Estimates, from a fitted model

compound | ML-estimated rigidity [gigapascals]
Mg2Si0.79Al0.01Sn0.19Sb0.01 = 44
Mg3Pb9B36As = 79
Cs5Co2Cl9 = 7.2
Ce2CoSb2O8 = 58
Pt0.53Ru0.47 = 140
Fe2.25Mn0.79Sn0.75Sb0.21 = 56
BaPd3O4 = 51
Be2GeTe4 = 23
Pd3Si = 59
ZrNi2Se4 (R-3) = 32
Cs2Ga0.11Si0.89Se3 (Imm2) = 6.6
V2CSe = 80
Sr2Co3Mo4C3 = 71
Cr0.89Au4.11 = 37
TiZr2ZnSb2 = 62
SiBMo (Cmcm, No. 63) = 170
TaGaMn2O8 = 100
Rb3HgI3Cl = 5.3
ZnGeSb2 = 29
FeHSe2 = 13
Co3Se = 45
Mn3Al2(GeO4)3 = 80
Ni0.61S0.39 = 54
Ti3Si0.57Ge0.43C2 = 130
Ta5Si2 = 120
LaDy (R-3m) = 19